Machine-learning estimates, not calculations

Task: estimate the estimated HSE06 result for the Ca_Hf–Fe_Hf pair in monoclinic hafnia (No. 14).
Answer: binding energy (positive if they attract) (Ca_Hf(-2) + Fe_Hf(-1) → Ca_Hf–Fe_Hf(-3)) -0.24 eV

Task: estimate the surrogate r2SCAN result for Zn migration by the interstitial mechanism in TiO2 (I41/amd) (anatase, charge 0).
Answer: migration barrier 0.85 eV

Q: What does ML-estimated HSE06 give for Y migration by the interstitial mechanism in AlN (P63mc) (wurtzite, charge +3)?
A: The migration barrier is 1.62 eV.

Task: estimate the ML-estimated HSE06 result for the In_Al–Nb_Al pair in alpha-aluminum oxide (No. 167).
Answer: binding energy (positive if they attract) (In_Al(0) + Nb_Al(+1) → In_Al–Nb_Al(+1)) 0.1 eV

Q: What does ML-predicted HSE06 give for Lu_i diffusion in gallium arsenide (3+ charge state)?
A: The migration barrier is 1.98 eV.

Task: estimate the estimated HSE06 result for the Cl_O–Y_Si pair in sinoite (disilicon dinitride oxide) (remark: shallow levels aren't counted).
Answer: transition level above valence band (0/-2) 5.29 eV

Q: What does surrogate HSE06 give for the Ga_La–Li_i pair in hexagonal lanthana?
A: The binding energy (positive if they attract) (between neutral defects) is 0.95 eV.

Q: What does estimated HSE06 give for Ba on Ga's site next to Mo on Ga's site in wurtzite GaN (P63mc) (remark: shallow levels aren't counted)?
A: The transition level below conduction band (+1/0) is 1.16 eV.

Task: estimate the ML-estimated HSE06 result for the Sc_Si–N_i pair in 4H-silicon carbide.
Answer: binding energy (positive if they attract) (between neutral defects) 1.69 eV

Task: estimate the ML-predicted r2SCAN result for Mo_i diffusion in monoclinic zirconium dioxide (1+ charge state).
Answer: migration barrier 2.84 eV

Q: What does surrogate HSE06 give for P on O's site next to Si on Zn's site in InGaZnO4 (P2/m) (an ordered alloy) (remark: shallow levels aren't counted)?
A: The transition level above valence band (+7/+5) is 0.72 eV.

Task: estimate the ML-estimated r2SCAN result for Re_i diffusion in β-gallium(III) oxide (3+ charge state).
Answer: migration barrier 1.41 eV